| Compound | Space group | Case | Method | Formation energy of a pair of neighbouring anti-site defects [eV] |
|---|---|---|---|---|
| Ag$_{3}$SbS$_{4}$ | No. 31 | Ag_Sb + Sb_Ag antisite pair, charge: 0 | ML-DFT (r2SCAN) | 2.3 |
| Ba$_{2}$Rh$_{4}$InSn | No. 164 | In_Rh + Rh_In antisite pair, charge: 0 | ML-DFT (r2SCAN) | 1.3 |
| Sr$_{3}$YRhO$_{6}$ | No. 167 | Sr_Y + Y_Sr antisite pair, charge: 0 | ML-DFT (r2SCAN) | 1.5 |
| CoIn | P6/mmm | Co and In on each other's sites, charge: 0 | ML-DFT (r2SCAN) | 1.9 |
| Bi$_{4}$Se$_{3}$S$_{3}$ | No. 26 | S_Se + Se_S antisite pair, charge: 0 | ML-r2SCAN+rVV10 | 0.0 |
| Y$_{3}$Si$_{2}$ | No. 127 | Y_Si + Si_Y antisite pair, charge: 0 | ML-DFT (r2SCAN) | 4.5 |
| Al4Sb3As | P-43m | As and Sb on each other's sites, charge: 0 | ML-r2SCAN+rVV10 | -0.2 |
| YMg6Hf | Cmmm | Mg and Y on each other's sites, charge: 0 | ML-DFT (r2SCAN) | 0.5 |
| Hf$_{3}$SnO$_{8}$ | No. 2 | Hf_Sn + Sn_Hf antisite pair, charge: 0 | ML-DFT (r2SCAN) | -0.1 |
| Y$_{2}$AlZnCo$_{2}$ | No. 194 | Co_Zn + Zn_Co antisite pair, charge: 0 | ML-DFT (r2SCAN) | 0.3 |
| V$_{2}$Ni$_{2}$Rh | No. 225 | Ni–V antisite pair, charge: 0 | ML-DFT (r2SCAN) | 0.5 |
| Ti2PtGa | I4/mmm | Pt and Ti on each other's sites, charge: 0 | ML-DFT (r2SCAN) | 1.4 |